Ga3 O6 Sc1 (space group P2/m, No. 10) was studied in ML-HSE06, on the structure from r²SCAN+U, where its ion-clamped dielectric constant equals 3.64.
Within ML-r2SCAN meta-GGA, Cs3VO4 (space group P-43m) is found to have an ion-clamped dielectric constant (r²SCAN) of 2.84.